Within ML-r2SCAN+rVV10, the CrPSe<sub>4</sub> bilayer (remark: this method failed a lab check) is found to have a reversible work of separation per unit interface area of 0.266 J/m2.
the SnBi<sub>2</sub>Te<sub>4</sub> bilayer was studied in ML-r2SCAN+rVV10 (remark: this method failed a lab check), where its reversible work of separation per unit interface area equals 0.310 J/m2.
Within ML-r2SCAN+rVV10, the V<sub>3</sub>ClI<sub>7</sub> bilayer (remark: this method failed a lab check) is found to have a reversible work of separation per unit interface area of 0.223 J/m2.
Within ML-r2SCAN+rVV10, bilayer CoPS3 (remark: this method failed a lab check) is found to have a reversible work of separation per unit interface area of 0.294 J/m2.
Within ML-r2SCAN+rVV10, the SnZr<sub>2</sub> bilayer (remark: this method failed a lab check) is found to have a reversible work of separation per unit interface area of 0.416 J/m2.
Within ML-r2SCAN+rVV10, bilayer CuPdP2Se6 (remark: this method failed a lab check) is found to have a reversible work of separation per unit interface area of 0.298 J/m2.
the Hg<sub>3</sub>AmTe<sub>4</sub>I bilayer was studied in ML-r2SCAN+rVV10 (remark: this method failed a lab check), where its reversible work of separation per unit interface area equals 0.336 J/m2.
Within ML-r2SCAN+rVV10, the MnPTe<sub>3</sub> bilayer (remark: this method failed a lab check) is found to have a reversible work of separation per unit interface area of 0.286 J/m2.
the Sb<sub>2</sub>TeS<sub>2</sub> bilayer was studied in ML-r2SCAN+rVV10 (remark: this method failed a lab check), where its reversible work of separation per unit interface area equals 0.298 J/m2.
the GaAgSe<sub>3</sub> bilayer was studied in ML-r2SCAN+rVV10 (remark: this method failed a lab check), where its reversible work of separation per unit interface area equals 0.311 J/m2.
Within ML-r2SCAN+rVV10, bilayer TiNBr (remark: this method failed a lab check) is found to have a reversible work of separation per unit interface area of 0.245 J/m2.
Within ML-r2SCAN+rVV10, the Mg<sub>3</sub>Si<sub>4</sub>O<sub>10</sub>(OH)<sub>2</sub> bilayer (remark: this method failed a lab check) is found to have a reversible work of separation per unit interface area of 0.247 J/m2.